Machine-learning estimates, not calculations

| Crystal | Space group | System | Method | Remark | Result |
|---|---|---|---|---|---|
| 4H-SiC | P63mc | C-on-Si antisite complexed with Pd at the C position | ML-estimated HSE06 | shallow levels aren't counted | (−1/−2) CTL above the VBM 3 eV |
| tetragonal SrTiO3 | I4/mcm | Cd at the Sr position complexed with the O vacancy | ML-predicted HSE06 | - | E_bind (positive if bound) for E_F at midgap 0.15 eV |
| m-ZrO2 | - | Cl at the O position complexed with W at the Zr position | ML-predicted HSE06 | shallow levels aren't counted | (+1/0) CTL below the CBM 0.88 eV |
| diamond-cubic Ge | Fd-3m | K substitutional complexed with N in an interstitial position | surrogate HSE06 | - | E_bind (positive if bound) for neutral pair from neutral constituents 1.46 eV |